Estimated by a model fitted to DFT

crystal	functional	remark	ideal work of separation [J/m^2]
hexagonal Ru(0001)/cubic BeS(111)A interface	surrogate r2SCAN+rVV10	this method failed a lab check: work of separation	1.67
cubic GaSb(111)A/hexagonal SrAgP(0001) interface	surrogate r2SCAN+rVV10	-	1.43